ML estimates for real and hypothetical materials (not simulated directly)

Calculations on ScNpS$_{4}$ (R$\bar{3}$m) with ML-r2SCANh yield a formation energy per atom of -1.78 eV atom⁻¹.
With an ML model of a dielectric-dependent hybrid with spin–orbit coupling, we obtain for a SrTi$_{0.25}$Sn$_{0.75}$O$_{3}$/NaSbO$_{3}$ heterostructure (substrate: CaZr$_{0.5}$Ge$_{0.5}$O$_{3}$(001)) (remark: this method failed a lab check) a VBM of SrSn$_{0.75}$Ti$_{0.25}$O$_{3}$ relative to NaSbO$_{3}$ of 0.52 eV.
Calculations on fcc Cu(110)/cubic Ge(100) with ML-r2SCAN+rVV10 (remark: this method failed a lab check) yield a W$_{sep}$ of 2.40 J m-2.
Calculations on TbNi5Ga2 (I4/mmm) with ML-r²SCAN yield a B$_{0}$ of 153 GPa.
With ML-r2SCAN+rVV10, we obtain for ilmenite-type MgTiO$_{3}$(0001) covered by Pb(001) (remark: this method failed a lab check) a W$_{sep}$ of 0.50 J m-2.
Calculations on RhTe$_{2}$/In$_{2}$AsP(001) with ML-r2SCAN with HSE06 band edges (remark: this method failed a lab check) yield an electron injection barrier of 0.08 eV.
With ML-r²SCAN, we obtain for a (01$\bar{1}$5)-oriented surface of Sc$_{2}$NiN$_{3}$C$_{3}$Bi (R3) a specific surface energy of 0.71 J m-2.
With ML-r²SCAN, we obtain for Mg3Ir3Rh7W3 (P1) a ħω_p of 3.15 eV.
Calculations on glassy GeAsTeSe (atomic ratio Ge:As:Te:Se = 21:34:33:12) with ML-r2SCAN+D3 (remark: a learned potential made the glass) yield an estimated E$_{g}$ excluding tail states of 1.14 eV.
With ML-r2SCAN+rVV10 with HSE06 band edges, we obtain for La(001) on MgF2(101) (rutile structure) an electron injection barrier of 1.79 eV.
With ML-r²SCAN, we obtain for crystalline V$_{3}$AlN$_{4}$ on a HfO$_{2}$ substrate, with 7 interfacial O atoms per nm² (remark: a learned potential made the glass) a work of separation with slabs frozen at the interface geometry of 4.30 J m-2.
With ML-r²SCAN, we obtain for a (101)-oriented surface of PuWN$_{2}$ (Pnma) a work function of 2.51 eV.
Calculations on neutral V$_{Cs}$ in Cs$_{2}$MnS$_{2}$ (Ibam) (in the cesium-rich limit) with ML-r2SCAN+rVV10 yield a formation energy of 2.69 eV.
With ML-r2SCAN with HSE06's shift, we obtain for glassy Al–Zr–O–N (29.5 at.% Al, 12.6 at.% Zr, 34.7 at.% O and 23.2 at.% N) (remark: a learned potential made the glass; this method failed a lab check) an estimated optical gap E$_{opt}$ from Tauc extrapolation of 3.82 eV.
With ML-r2SCAN+rVV10, we obtain for glassy SiC$_{1.909}$N$_{0.121}$ (2.153 g/cm3) (remark: a learned potential made the glass) an elastic modulus of 160 GPa.
With an ML model of the study of a defect (r2SCAN, against HSE06's band edges), we obtain for Mn$_{Fe}$ in FeTe$_{2}$ (Pnnm) (remark: further charges may be stable) a defect formation energy at mid-gap under the most favorable growth conditions of 0.57 eV.
With ML-r²SCAN, we obtain for crystalline LuZr on a ZrO$_{2}$ substrate (remark: a learned potential made the glass; this method failed a lab check) an effective workfunction Φ$_{eff}$ of 3.51 eV.
With ML-r2SCAN+rVV10, we obtain for Cu3Au(111) on VSi-ended V3Si(001) (A15 structure) (remark: this method failed a lab check) a W$_{sep}$ of 3.41 J m-2.
Calculations on Nb$_{2}$LaSb$_{3}$ (P6$_{3}$/mmc) with ML-r²SCAN yield a ħω_p of 1.99 eV.
With ML-r2SCAN+rVV10, we obtain for a stack of two Zn$_{2}$Au$_{2}$Se$_{5}$ monolayers (remark: this method failed a lab check) a work of separation W$_{sep}$ of 0.341 J m-2.
Calculations on a (100)-oriented surface of ordered Mg$_{0.5}$Zn$_{0.5}$Se (Pmc2$_{1}$) with ML-r2SCAN+rVV10 yield a specific surface energy of 0.53 J m-2.
Calculations on ordered HfAl$_{0.75}$Ga$_{0.25}$VO$_{6}$ (P4/mnc) (temp. 300 K) with ML-r²SCAN yield a lattice thermal conductivity without isotope scattering of 3.4 W m⁻¹ K⁻¹.
Calculations on Be$_{Se}$ in BeGa$_{4}$P$_{4}$Se (Pmn2$_{1}$) with ML-r2SCAN+rVV10 with HSE06 band edges (remark: further charges may be stable) yield a trap level E$_{t}$ − E$_{v}$ (0/−1) of 0.91 eV.
With ML-r²SCAN, we obtain for glassy Si–Mg–Ti–O (22 at.% Si, 13.6 at.% Mg, 2.3 at.% Ti and 62.1 at.% O) (remark: a learned potential made the glass) a ΔE$_{f}$ of -2.93 eV atom⁻¹.
Calculations on fcc Al(111)/trigonal SrMg$_{2}$As$_{2}$(0001) with ML-r2SCAN+rVV10 with HSE06 band edges (remark: this method failed a lab check) yield an electron injection barrier of 0.85 eV.
Calculations on Nb$_{3}$Ru on a ZrO$_{2}$ substrate with ML-r²SCAN (remark: a learned potential made the glass) yield a work of separation with slabs frozen at the interface geometry of 3.29 J m-2.
Calculations on a (10$\bar{1}$4)-oriented surface of CsHoTe$_{2}$ (R$\bar{3}$m) with ML-r2SCAN+rVV10 (remark: 4f levels left out) yield a VBM depth below vacuum of 4.41 eV.
Calculations on tetragonal TiAl$_{3}$(101)/trigonal Ge$_{2}$As$_{2}$Te$_{5}$(0001) with ML-r2SCAN+rVV10 with HSE06 band edges (remark: this method failed a lab check) yield an electron injection barrier of 0.05 eV.
Calculations on HfH$_{2}$CP$_{2}$O$_{6}$ (C2/m) with ML-r2SCAN+U yield an estimated band gap of 5.18 eV.
Calculations on In0.625Ga0.375Sb/AlAs0.5Sb0.5 on In0.125Al0.875Sb(001) with ML-HSE06 with spin–orbit coupling (remark: this method failed a lab check) yield a CBM of AlAs$_{0.5}$Sb$_{0.5}$ relative to In$_{0.625}$Ga$_{0.375}$Sb of 0.30 eV.
Calculations on Y$_{2}$TiO$_{5}$ (C2/m) with ML-r²SCAN yield an estimated band gap of 3.44 eV.
Calculations on a GaSb/In$_{0.3125}$Ga$_{0.6875}$As$_{0.8125}$P$_{0.1875}$ heterostructure (substrate: GaSb(110)) with ML-HSE06 with spin–orbit coupling (remark: this method failed a lab check) yield a VBM of GaSb relative to In$_{0.3125}$Ga$_{0.6875}$As$_{0.8125}$P$_{0.1875}$ of 0.40 eV.